Machine-learning estimates, not calculations

diamond cubic Si (space group Fd-3m), extra Li atom between lattice sites immediately neighbouring the Co_i defect by ML-estimated HSE06 => binding energy (positive if they attract) (between neutral defects) 0.27 eV
4H-SiC (space group P63mc), 1NN complex of the As-on-Si substitution with one Co atom in an interstitial position by ML-predicted HSE06 => binding energy (positive if they attract) (As_Si(+1) + Co_i(-1) → As_Si–Co_i(0)) 0.71 eV
Ge (space group Fd-3m), interstitial Br diffusion, diamond-cubic, charge -1 by surrogate r2SCAN => energy barrier for diffusion (excluding formation) 1.18 eV
ZrO2, Fe interstitial, q = +1, tetragonal by ML-r2SCAN => migration barrier 1.91 eV
zinc-blende AlAs (space group F-43m), nearest-neighbor pair of a missing Al atom and substitutional Sn on the Al sublattice by ML-predicted HSE06 => binding energy of the complex formed via Sn_Al(+1) + v_Al(-2) → Sn_Al–v_Al(-1) 0.86 eV
TiO2 (space group I41/amd), Te migration by the interstitial mechanism, anatase, charge +2 by ML-HSE06 => migration energy 1.2 eV
zinc-blende GaP, first-neighbour pair formed by a single O atom replacing P and Ti substituting for Ga by ML-estimated HSE06 => binding energy (positive if they attract) (O_P(-1) + Ti_Ga(-1) → O_P–Ti_Ga(-2)) 0.45 eV
bulk 2H-MoS2, Ga replacing a Mo atom next to a Nb atom occupying a Mo site by ML-predicted HSE06 => Fermi-level-dependent binding energy at the conduction band's bottom -1.23 eV
wurtzite AlN, Ga on Al's site next to I on N's site by ML-predicted HSE06 (remark: shallow levels aren't counted) => position of the +2/0 level above the VBM 4.26 eV
monoclinic HfO2 (space group P21/c), iodine atom occupying an oxygen site next to a nitrogen interstitial by surrogate HSE06 => binding energy (attraction positive) for I_O(-1) + N_i(-3) → I_O–N_i(-4) 0.26 eV
ZB GaAs, Ga on As's site next to interstitial Cr by ML-predicted HSE06 => fixed-charge binding energy for Ga_As(-1) + Cr_i(+1) → Ga_As–Cr_i(0) 1.49 eV
cubic Sc2O3 (space group Ia-3), Cu substituting for Sc paired with one C atom in place of a host Sc atom at nearest-neighbour distance by ML-predicted HSE06 => binding energy with pair and constituents neutral 4.27 eV
wurtzite GaN (space group P63mc), Sc on Ga's site next to Si on N's site by ML-HSE06 (remark: shallow levels aren't counted) => ε(+5/+3) − E_V 0.11 eV
alpha-quartz SiO2 (space group P3221), Be_i-Li_i complex by ML-predicted HSE06 (remark: shallow levels aren't counted) => depth of the +3/+1 level below the CBM 4.02 eV
rock-salt MgO, As_O–V_O complex [-1] by estimated r2SCAN => migration energy 4.71 eV
hexagonal La2O3, Cu_La-F_i complex by surrogate HSE06 (remark: shallow levels aren't counted) => (-1/-2) level measured from the valence band maximum 2 eV
α-Al2O3, complex of N on the O site and Re in place of one Al atom by ML-predicted HSE06 => binding energy for N_O(-1) + Re_Al(+2) → N_O–Re_Al(+1) 2.27 eV
β-Si3N4, Ge on Si's site next to interstitial N by ML-estimated HSE06 (remark: shallow levels aren't counted) => (-1/-3) level measured from the valence band maximum 4.06 eV
Y3Al5O12 (space group Ia-3d), Mo on interstitial sites [+3], garnet by ML-predicted r2SCAN => migration enthalpy 1.49 eV
C, Pd on interstitial sites carrying total charge +2, diamond-cubic by ML-predicted HSE06 => migration barrier 3.33 eV
HfZrO4 (space group Pc), single Zr vacancy immediately neighbouring the Na_Zr substitutional defect, an ordered alloy by surrogate HSE06 => charge-neutral pair binding energy 1.45 eV
cubic BAs (space group F-43m), complex of a single Sn atom replacing B and Li substituting for B at nearest-neighbour separation by surrogate HSE06 => stabilization energy of the pair in Li_B(-2) + Sn_B(+1) → Li_B–Sn_B(-1) 0.83 eV
zinc-blende InP, nearest-neighbor pair of Sc replacing an In atom and La replacing an In atom by estimated HSE06 => binding energy, neutral complex from neutral partners 0.02 eV
β-Ga2O3, substitutional Fe on the Ga sublattice paired with substitutional Sb on the Ga sublattice by ML-predicted HSE06 (remark: shallow levels aren't counted) => energy of the +1/0 transition above the valence band top 3.71 eV
alpha-SnO (space group P4/nmm), complex of a F atom occupying an O site and an extra, interstitial Cl atom by ML-HSE06 => binding energy, neutral complex from neutral partners 1.02 eV
SnO2, Co interstitial [+1], rutile by ML-estimated r2SCAN => migration enthalpy 0.57 eV
zircon, ZrSiO4, complex of substitutional barium on the silicon sublattice and an iron interstitial by surrogate HSE06 (remark: shallow levels aren't counted) => +1/0 thermodynamic level (from VBM) 2.62 eV
bixbyite In2O3 (space group Ia-3), Ca occupying one In site immediately neighbouring the Ti_In substitutional defect by ML-estimated HSE06 => binding energy of the neutral pair 2.56 eV
Y2O3, interstitial Cl in the +1 charge state, bixbyite by ML-estimated r2SCAN => migration barrier 1.62 eV
bulk 2H-WS2, nearest-neighbor pair of a missing S atom and Se substituting for S by estimated HSE06 => binding energy (positive if they attract) (Se_S(0) + v_S(-1) → Se_S–v_S(-1)) 0.06 eV
bulk hexagonal BN, La_B-Mo_B pair by ML-predicted HSE06 => energy gain upon La_B(0) + Mo_B(0) → La_B–Mo_B(0) 0.88 eV
hafnon, HfSiO4, nearest-neighbor pair of a Cl atom at an interstitial site and a N_O substitution by surrogate HSE06 (remark: shallow levels aren't counted) => ε(+4/+2) − E_V 0.64 eV